| compound | functional | remark | n-type SBH [eV] |
|---|---|---|---|
| tetragonal titanium diantimonide (110) contact on cubic zinc sulfide (110) | ML-r2SCAN+rVV10 with HSE06 band edges | this method failed a lab check | 1.31 |
| tetragonal titanium trialuminide (112) contact on trigonal germanium dioxide (10-10) | ML-r2SCAN+rVV10 with HSE06 band edges | this method failed a lab check | 0.75 |
| hexagonal niobium diselenide (0001) contact on tetragonal germanium dioxide (100) | ML-r2SCAN+rVV10 with HSE06 band edges | this method failed a lab check | 0.32 |
| hexagonal Ti2AlC(0001) contact on rhombohedral thallium antimony telluride (10-14) | ML-r2SCAN+rVV10 with HSE06 band edges | this method failed a lab check | -0.06 |
| Fm-3m Co2FeAl(110) on P21/c NdSe2(100) | ML-r2SCAN+rVV10 with HSE06 band edges | this method failed a lab check; 4f levels left out | -0.21 |
| Pm-3m FeRh(110) on F-43m CdTe(110) | ML-r2SCAN+rVV10 with HSE06 band edges | this method failed a lab check | -0.09 |
| Cmcm YGe(010) on Pna21 MgGeN2(010) | ML-r2SCAN+rVV10 with HSE06 band edges | this method failed a lab check | 1.67 |
| orthorhombic Y3Ge4(001) contact on cubic calcium selenide (100) | ML-r2SCAN+rVV10 with HSE06 band edges | this method failed a lab check | 0.68 |